Estimated by a model fitted to DFT

Compound & Case & Method & Remark & Result \\
\hline
β-Ga2O3 & Fe_Ga-Mn_Ga complex & ML-HSE06 & shallow levels aren't counted & +1/0 charge-state transition energy above the VBM 1.73 eV \\
α-quartz SiO2 & Ga occupying one Si site and Ca substituting for Si side by side & surrogate HSE06 & - & binding energy of the neutral pair 1.98 eV \\
anatase TiO2 & interstitial Cu immediately neighbouring a single C atom replacing Ti & surrogate HSE06 & - & complex binding energy with E_F at the conduction band's bottom 1.12 eV \\
bulk 2H-WS2 & nearest-neighbor pair of Hf in place of one W atom and Ca replacing a W atom & ML-estimated HSE06 & shallow levels aren't counted & position of the 0/-1 level above the VBM 0.22 eV \\